## Sn(TeO3)2 (space group P21/c), point defect N_O, under the most favorable growth conditions for the defect
ML-r²SCAN with HSE06 band edges results
remark: further charges may be stable
defect formation energy of the -1 charge state for E_F at the valence band edge: 6.01 eV